Surrogate-model predictions (not first-principles results).

crystal & symmetry & functional & ρ·λ [×10⁻¹⁶ Ω m²] \\
\hline
ScNbGe & Pnma & ML-r2SCAN & 25 \\
Tb$_{4}$MoS & #12 & ML-r2SCAN & 36 \\
Y2Cu4ZnIn & P-3m1 & ML-r2SCAN & 12 \\
SrZrSi & #129 & ML-r2SCAN & 34 \\
Ca$_{3}$Y$_{4}$Sc$_{2}$Zn$_{4}$PtAu & #12 & ML-r2SCAN & 29 \\
NbVTe4 & P2/m & ML-r²SCAN+rVV10 & 53 \\
BaSr$_{3}$Ni & #221 & ML-r2SCAN & 37 \\
Sr$_{3}$Ni$_{2}$Au$_{2}$Ge$_{4}$ & #71 & ML-r2SCAN & 18 \\
Ca$_{5}$Mn$_{2}$Bi$_{2}$ & #64 & ML-r2SCAN & 92 \\
AuRhSnTe$_{3}$ & #63 & ML-r2SCAN & 27 \\
RhNi$_{3}$Zn$_{2}$ & #166 & ML-r2SCAN & 10 \\
TmPtCuSi$_{2}$ & #119 & ML-r2SCAN & 13 \\
InNiGa$_{4}$ & #63 & ML-r2SCAN & 13 \\
MoLaOsGe & #216 & ML-r2SCAN & 14 \\
CaSc$_{3}$C & #14 & ML-r2SCAN & 47 \\
Ca$_{3}$PrMg$_{9}$Zn$_{2}$Cd$_{2}$ & #6 & ML-r2SCAN & 22 \\
BaMg$_{2}$PtCu & #129 & ML-r2SCAN & 17 \\
Nb$_{2}$In$_{17}$ & #166 & ML-r2SCAN & 25 \\
LaMgAgAu & #216 & ML-r2SCAN & 12 \\
Ba$_{2}$CuCoN$_{2}$ & #47 & ML-r2SCAN & 76 \\
Ca$_{4}$IrPdAg$_{2}$ & #10 & ML-r2SCAN & 20 \\
EuAgSb & #194 & ML-r²SCAN+rVV10 & 142 \\
YSiAl4 & F-43m & ML-r2SCAN & 12 \\
Ca$_{2}$Ni$_{2}$Bi & #127 & ML-r²SCAN+rVV10 & 18 \\